Predictions of a model fitted to DFT for known or invented materials (not simulated directly):

At the ML model of a dielectric-dependent hybrid + SOC level, the interface of LaYO₃ with BiLuO₃ (substrate: KTaO₃(001)) (remark: this method failed a lab check) shows a band offset VBM(first layer) − VBM(second layer) of -1.00 eV. At the ML model of a dielectric-dependent hybrid + SOC level, the interface of Sr₀.₅Pb₀.₅Sn₀.₇₅Ti₀.₂₅O₃ with LaSc₀.₅Ga₀.₅O₃ (substrate: AgNbO₃(001)) (remark: this method failed a lab check) shows a band offset VBM(first layer) − VBM(second layer) of 0.72 eV. According to an ML model of a dielectric-dependent hybrid + SOC, LaAlO3/NaSbO3 on PbTiO3(001) (remark: this method failed a lab check) has a band offset VBM(first layer) − VBM(second layer) of 0.72 eV. According to an ML model of a dielectric-dependent hybrid + SOC, the interface of BiScO₃ with SrSnO₃ (substrate: Ba₀.₅Ca₀.₅HfO₃(001)) (remark: this method failed a lab check) has a band offset VBM(first layer) − VBM(second layer) of 1.30 eV. According to an ML model of a dielectric-dependent hybrid + SOC, the interface of SrSn₀.₇₅Zr₀.₂₅O₃ with Ca₀.₅Sr₀.₅ZrO₃ (substrate: La₀.₅Bi₀.₅ScO₃(001)) (remark: this method failed a lab check) has a band offset VBM(first layer) − VBM(second layer) of -0.11 eV. According to an ML model of a dielectric-dependent hybrid + SOC, LaScO3/SrHf0.5Sn0.5O3 on PbHf0.25Ti0.75O3(001) (remark: this method failed a lab check) has a band offset VBM(first layer) − VBM(second layer) of 0.76 eV. At the ML model of a dielectric-dependent hybrid + SOC level, the interface of AgTaO₃ with KNbO₃ (substrate: BaZr₀.₇₅Sn₀.₂₅O₃(001)) (remark: this method failed a lab check) shows a band offset VBM(first layer) − VBM(second layer) of 0.19 eV. At the ML model of a dielectric-dependent hybrid + SOC level, the interface of Ag₀.₅Na₀.₅TaO₃ with BiInO₃ (substrate: BaTi₀.₅Ge₀.₅O₃(001)) (remark: this method failed a lab check) shows a band offset VBM(first layer) − VBM(second layer) of -0.42 eV.